# Properties predicted by machine learning for materials that may not exist (not first-principles results)

SnS(100) (Pnma)/SnO2(100) (P4_2/mnm), lattice match 2 was studied in ML-r²SCAN+rVV10 with HSE06 band edges, where its valence band step from SnO2 to SnS equals 3.28 eV. Within ML-DFT-r2SCAN, SrNi2Si (Pmmn, No. 59) is found to have a plasma energy of 4.21 eV. Within ML-r²SCAN+rVV10, amorphous silicon boron aluminum oxide (B/(Si+B+Al) = 0.28, Al/(Si+B+Al) = 0.1) (remark: a learned potential made the glass) is found to have a formation energy of -2.87 eV atom⁻¹. the (110) Si2TeO3 surface (C2, No. 5) was studied in ML-DFT-r2SCAN, where its surface energy γ equals 1.01 J/m². the (120) Li3PS4 surface (Pmn2_1, No. 31) was studied in ML-DFT-r2SCAN, where its E_vac − E_VBM equals 5.97 eV. Within ML-DFT-r2SCAN, PtV on amorphous Al2O3 (remark: a learned potential made the glass) is found to have a rigid work of separation of 2.11 J/m². Within ML-r²SCAN with HSE06 band edges, the hydrogen interstitial (H(i)) in CdS (F-43m, No. 216) (in the growth limit that most favours this defect) (remark: further charges may be stable) is found to have a defect formation energy at mid-gap of 1.17 eV. Within ML-r²SCAN with HSE06 band edges, Mg vacancy in CuMg14BS16 (I-42m) (remark: further charges may be stable) is found to have a (0/-) defect level above the top of the valence band of 1.09 eV. the amorphous ZrO2–Co3Hf interface was studied in ML-DFT-r2SCAN (remark: a learned potential made the glass; this method failed a lab check), where its Φ_m,eff equals 4.02 eV. amorphous Nb63Zr28La9 oxide was studied in ML-r²SCAN+rVV10 (remark: a learned potential made the glass), where its Young's modulus E equals 87 GPa. amorphous YSiHfON (16.6 at.% Y, 16.2 at.% Si, 4.9 at.% Hf, 53 at.% O and 9.4 at.% N) was studied in ML-r²SCAN with HSE06's shift (remark: a learned potential made the glass; this method failed a lab check), where its estimated optical band gap (Tauc) equals 4.86 eV. Fm-3m SrF2(111) on P63/mmc PtSn(10-10) was studied in ML-r²SCAN+rVV10 (remark: this method failed a lab check), where its work of interfacial separation equals 0.42 J/m².